Ba2FeSbSe4 [P21/c] by ML-DFT-r2SCAN => widest phonon gap 24 cm-1
K2MnS2 [Ibam, orthorhombic] by ML-r2SCAN+rVV10 => widest phonon gap 22 cm-1
Si5Mn3 [Cmmm, orthorhombic] by ML-DFT-r2SCAN => widest phonon gap 1 cm-1
AlVSb7Cl6F21 [Amm2, orthorhombic] by ML-r2SCAN+U+rVV10 => widest phonon gap 62 cm-1
Sr2Ca2P3 [P-62m, hexagonal] by ML-r2SCAN+rVV10 => widest phonon gap 24 cm-1
LuRb2O4 [C2/c] by ML-DFT-r2SCAN => widest phonon gap 454 cm-1
TlYNbO2 [I4/mmm] by ML-DFT-r2SCAN => widest phonon gap 56 cm-1
Tm6FeO12 [R-3, rhombohedral] by ML-DFT-r2SCAN => widest phonon gap 23 cm-1
Be2SiPdO6 [C2/m, monoclinic] by ML-DFT-r2SCAN => widest phonon gap 8 cm-1
Mn2Zn2As4O11 [P21/m] by ML-r2SCAN+U => widest phonon gap 67 cm-1
Ba3Os4 [P42/mnm, tetragonal] by ML-DFT-r2SCAN => widest phonon gap 58 cm-1
SrFe2IrN [Cmcm] by ML-DFT-r2SCAN => widest phonon gap 207 cm-1
WSnMoO6 [P42nm, tetragonal] by ML-r2SCAN+U => widest phonon gap 28 cm-1
Y7Cu2As7P7Se7 [P1, triclinic] by ML-r2SCAN+rVV10 => widest phonon gap 31 cm-1
HfSiGeO6 [P-31c, trigonal] by ML-DFT-r2SCAN => widest phonon gap 17 cm-1
EuAuO2 [C2/m] by ML-DFT-r2SCAN => widest phonon gap 78 cm-1
CuPbSiP3 [Cm, monoclinic] by ML-DFT-r2SCAN => widest phonon gap 51 cm-1
Bi2Al8O15 [C2/c, monoclinic] by ML-DFT-r2SCAN => widest phonon gap 0 cm-1
CrBiS3 [Pnma, orthorhombic] by ML-r2SCAN+rVV10 => widest phonon gap 5 cm-1
AgIn5Se8 [F-43m, cubic] by ML-r2SCAN+rVV10 => widest phonon gap 3 cm-1
K2In2Sb2O7 [P-3m1] by ML-DFT-r2SCAN => widest phonon gap 204 cm-1
Ba3MgS2O9 [C2, monoclinic] by ML-r2SCAN+U => widest phonon gap 250 cm-1
Cu6Ni4Pd2Pt3O20 [P21, monoclinic] by ML-DFT-r2SCAN => widest phonon gap 11 cm-1
BaAg2SiSeS3 [P1, triclinic] by ML-DFT-r2SCAN => widest phonon gap 105 cm-1
GaCS2 [Pm, monoclinic] by ML-r2SCAN+rVV10 => widest phonon gap 619 cm-1
PdMg [Pm-3m, cubic] by ML-DFT-r2SCAN => widest phonon gap 48 cm-1
Y4As3Se [Cmmm, orthorhombic] by ML-DFT-r2SCAN => widest phonon gap 2 cm-1
SrYCuO2Se [Cmcm, orthorhombic] by ML-r2SCAN+rVV10 => widest phonon gap 32 cm-1
La7Zn3As6SeS3 [C2, monoclinic] by ML-r2SCAN+rVV10 => widest phonon gap 7 cm-1
K5Hf2F13 [C2/m, monoclinic] by ML-DFT-r2SCAN => widest phonon gap 37 cm-1
Ba2NbBiS2O4 [I4/m] by ML-DFT-r2SCAN => widest phonon gap 121 cm-1
Ba5In6O14 [Cmc21] by ML-DFT-r2SCAN => widest phonon gap 22 cm-1